Estimates, from a fitted model

Columns: ML-estimated formation enthalpy [eV/atom]; ML-estimated modulus of compression [GPa]; ML-estimated volume per atom [Å³]; ML-estimated Debye temperature [kelvins]; ML-estimated T_m [kelvins]
Ge2SN2: -0.29, 71, 16.0, 442, 1409
RbReS4: -0.68, 14.9, 27, 154, 878
Bi7Cl11O5: -1.23, 39.7, 22, 182, 753
Ba3AlH3Br3Cl3: -1.92, 25.5, 26, 179, 864
Hg2PHO5: -1.41, 67, 12.7, 222, 861
AuRu2: 0.20, 240, 14.8, 345, 1764
NaCaO3: -1.91, 62, 13.1, 445, 1116
Na2CuCl4: -1.54, 21.6, 23, 225, 647
ZnNb2F12: -3.09, 24.5, 13.8, 294, 583
CrNb2O11Pt3: -1.73, 226, 11.1, 423, 1689
SmBr5O14: -0.44, 28.7, 15.7, 243, 609
lithium gallium hydride (LiGaH4): -0.14, 10.0, 12.0, 294, 341
Ba4F14Fe3: -3.45, 56, 15.4, 293, 1222
P2RuO7: -2.01, 47.8, 12.3, 419, 1135
Ce2N2Na16O17: -1.91, 49.7, 13.4, 413, 1027
Sc6OsO12: -3.34, 183, 11.3, 547, 2109
Ba3P0.16Te1.84O9: -2.33, 81, 15.2, 315, 1721
ZrP3: -0.85, 111, 17.1, 465, 1576
ruthenium(III) oxide (Ru2O3): -1.00, 275, 10.3, 533, 1638
CaSnI4: -1.10, 16.6, 40, 130, 756
RbBa2CaH7: -0.56, 26.3, 18.4, 268, 1077
OBi: -1.03, 72, 18.0, 191, 1064
Mn7Si3: -0.32, 156, 12.1, 508, 1492
RbAg5TeS2: -0.37, 39.5, 24, 154, 1078
Na3Au7: -0.29, 74, 20, 166, 1053
Sn(Si3S4)2: -0.59, 24.9, 23, 266, 933
RbGaO2: -2.14, 74, 16.4, 342, 1670
ErTl3F6: -2.74, 31.7, 19.6, 160, 855
RePH4O4: -1.31, 23.7, 10.6, 283, 620
Mg7Ni3: -0.11, 62, 17.7, 390, 934
LiReS4: -0.63, 26.6, 20, 228, 926
IrBe5 (space group F-43m, no. 216): -0.42, 185, 8.8, 652, 2080